Compound, Symmetry, Case, Theory, Remark, Result
Fe3B, Cmcm, (130) surface, ML-DFT-r2SCAN, -, surface energy 2.68 J/m2
Ga2O6U, P4_2/mnm, "Nb_U, at the allowed chemical potentials that minimize its formation energy", ML-r²SCAN with HSE06 band edges, further charges may be stable, formation energy with Fermi level in mid gap 1.75 eV
N6SiZn7, Pbcn, Fe_Zn, ML-DFT-HSE06, further charges may be stable, transition level above valence band (+1/0) 1.22 eV
GdAlO3, Imma, "Al migration by the interstitial mechanism, charge: 2, path: the easiest", ML-r²SCAN on a learned potential's paths, -, migration barrier 0.70 eV
O24SSe7, P-3m1, -, ML-DFT-r2SCAN, -, shear modulus 44.7 GPa
Ag2BaGa2, P4/nmm, -, ML-DFT-r2SCAN, -, plasma frequency 4.43 eV
crystalline CrTa on amorphous HfO2 with 4.5 O/nm² between them, -, -, ML-DFT-r2SCAN, a learned potential made the glass; this method failed a lab check, effective work function 4.05 eV
amorphous 33.3Al2O3–45.3SiO2–21.3SnO2 (mol%), -, -, ML-r²SCAN+rVV10, a learned potential made the glass, density 3.46 g/cm³
BrLaO4W, Pc, -, ML-r²SCAN+U, -, energy of formation -2.76 eV/atom
interface between HfNi2Ga and F-terminated diamond(110), -, -, ML-r²SCAN with HSE06 band edges, this method failed a lab check, electron barrier 0.58 eV
CuS3ScSn, Cmc2_1, -, ML-DFT-r2SCAN, -, electronic permittivity by r2SCAN 10.1
InTi on amorphous SiO2, -, -, ML-DFT-r2SCAN, a learned potential made the glass, unrelaxed work of separation 0.37 J/m²
Li2BiH9C11NO4, C2/c, -, ML-r²SCAN+rVV10, -, mean electron mass 4.6 m_e
Sn3ZrPt2, Pmc21, -, ML-DFT-r2SCAN, -, energy of formation -0.65 eV/atom
CH4ON2, P-42_1m, -, ML-G0W0 with spin-orbit coupling, -, estimated band gap 8.49 eV
CdO6Sb2(0001) surface, P312, from the bulk band edges, ML-r²SCAN+U, -, ionization energy 7.50 eV
Ia-3 Dy2O3(110)/Imma Ca3GeO(121) heterojunction, -, -, ML-r²SCAN+rVV10 with HSE06 band edges, 4f levels left out, valence offset (film less substrate) -4.81 eV
P6_3/mmc K3P(0001)/Fd-3m Ge(111) heterojunction, -, -, ML-r²SCAN+rVV10 with HSE06 band edges, -, valence offset (film less substrate) -0.62 eV
AsC6F6KS6, P-1, -, ML-r²SCAN+rVV10, -, estimated band gap 1.81 eV
In0.9375Ga0.0625P/In0.5Ga0.5P on GaP(001), -, -, ML-HSE06 + SOC, this method failed a lab check, hole barrier from the first layer into the second 0.17 eV
Al0.8125Ga0.1875As0.1875Sb0.8125/AlAsSb (Sb content 56.25%) heterojunction on AlP0.75Sb0.25(001), -, -, ML-HSE06 + SOC, this method failed a lab check, electron barrier from the first layer into the second -0.03 eV
a-Sb20S73Se7, -, -, an ML model of a learned potential, -, density 3.25 g/cm³
GaMoO6Sc, P4_2nm, "single Sc ↔ Mo site swap, charge: 0", ML-r²SCAN+U, -, energy to exchange two nearby atoms 0.90 eV
monolayer ZrS2/WSi2(110) interface, -, -, ML-r²SCAN+rVV10 with HSE06 band edges, this method failed a lab check, electron barrier 0.38 eV
Cu12In6Mg2Sc8Y11, P6_3/mmc, -, ML-DFT-r2SCAN, -, plasma frequency 1.64 eV
Ag4Cd2F14KNaTi, P-1, -, ML-DFT-HSE06, -, estimated band gap 3.56 eV
interface between HfC and GaAs(110), -, -, ML-r²SCAN with HSE06 band edges, this method failed a lab check, electron barrier 0.44 eV
Fm-3m Co(100) on Fd-3m Ge(100), -, -, ML-r²SCAN+rVV10, this method failed a lab check, work of separation 2.82 J/m²
amorphous Fe63Nb15B22 alloy, -, -, ML-DFT-r2SCAN, a learned potential made the glass; the modulus is about 15% above a fully relaxed glass's, Young's modulus 174 GPa
LaAl0.5Lu0.5O3/KNbO3 heterojunction on SrTiO3(001), -, -, an ML model of a dielectric-dependent hybrid + SOC, this method failed a lab check, hole barrier from the first layer into the second 0.28 eV
SiGe (Ge content 25%)/SiGe (Ge content 84.375%) heterojunction on Ge(110), -, -, ML-HSE06 + SOC, this method failed a lab check, hole barrier from the first layer into the second -0.34 eV
Ag4HfS6Ti, C2/m, -, ML-DFT-r2SCAN, -, static permittivity 43.0